Ag3As4Ca4NaO16 in I4mm; ML-DFT (r2SCAN) (remark: without LO-TO splitting); highest zone-center phonon: 865 cm-1
CoK2S2 in Ibam; ML-r²SCAN+rVV10 (remark: without LO-TO splitting); highest zone-center phonon: 315 cm-1
AlC3CeCrTm in C2/m; ML-DFT (r2SCAN) (remark: without LO-TO splitting); highest zone-center phonon: 826 cm-1
Pr2Y4Zr6O21 in P21; ML-r²SCANh (remark: without LO-TO splitting); highest zone-center phonon: 747 cm-1
Ga5Nd3O12 in Ia-3d; ML-DFT (r2SCAN) (remark: without LO-TO splitting); highest zone-center phonon: 722 cm-1
Ga2MoO6 in C2/c; ML-r²SCANh (remark: without LO-TO splitting); highest zone-center phonon: 982 cm-1
Ca4Cu2O7 in P2_1/c; ML-DFT (r2SCAN) (remark: without LO-TO splitting); highest zone-center phonon: 664 cm-1
O6Pr2Te in P2_12_12_1; ML-DFT (r2SCAN) (remark: without LO-TO splitting); highest zone-center phonon: 736 cm-1
Pd4Pt in I4/m; ML-DFT (r2SCAN) (remark: without LO-TO splitting); highest zone-center phonon: 195 cm-1
Dy2Fe7Mn7O40Sr12 in P321; ML-r²SCAN+U (remark: without LO-TO splitting); highest zone-center phonon: 751 cm-1
Ba2BiClO3 in P4/nmm; ML-DFT (r2SCAN) (remark: without LO-TO splitting); highest zone-center phonon: 538 cm-1
α-lithium pentaferrite; ML-r²SCAN+U (remark: without LO-TO splitting); highest zone-center phonon: 696 cm-1
CoGaO6Y2 in P31m; ML-DFT (r2SCAN) (remark: without LO-TO splitting); highest zone-center phonon: 681 cm-1
NO20SbW5 in Cm; ML-r²SCAN+U (remark: without LO-TO splitting); highest zone-center phonon: 1293 cm-1
TeFe3O5 in Cmcm; ML-r²SCAN+U (remark: without LO-TO splitting); highest zone-center phonon: 668 cm-1
MnN2Nd in Pmmn; ML-DFT (r2SCAN) (remark: without LO-TO splitting); highest zone-center phonon: 630 cm-1
Fe15Co20Si3PRu in P21/c; ML-DFT (r2SCAN) (remark: without LO-TO splitting); highest zone-center phonon: 382 cm-1
Br2H8I4N2Te in Pmc2_1; ML-DFT (r2SCAN) (remark: without LO-TO splitting); highest zone-center phonon: 3329 cm-1
RbSH·H2S in P21/c; ML-DFT (r2SCAN) (remark: without LO-TO splitting); highest zone-center phonon: 2737 cm-1
Bi2MnO6Sn in R3; ML-r²SCAN+U (remark: without LO-TO splitting); highest zone-center phonon: 620 cm-1
AlF in P42/mnm; ML-DFT (r2SCAN) (remark: without LO-TO splitting); highest zone-center phonon: 549 cm-1
Ag2SnTe4Zn in I-4; ML-r²SCAN+rVV10 (remark: without LO-TO splitting); highest zone-center phonon: 185 cm-1
Sr4Ti3IrO12 in P4/m; ML-r²SCAN+U (remark: without LO-TO splitting); highest zone-center phonon: 831 cm-1
BaGd2Si2O8 in P-3; ML-DFT (r2SCAN) (remark: without LO-TO splitting); highest zone-center phonon: 1023 cm-1